Machine-learning estimates, not calculations

[surrogate r²SCAN+rVV10] cubic AuZn(110) grown on trigonal Pr2O3(0001) (remark: this method failed a lab check: work of separation): work of separation = 1.17 J/m²
[surrogate r²SCAN+rVV10] hexagonal LaZn5(10-10) grown on tetragonal CuInS2(101) (remark: this method failed a lab check: work of separation): work of separation = 1.93 J/m²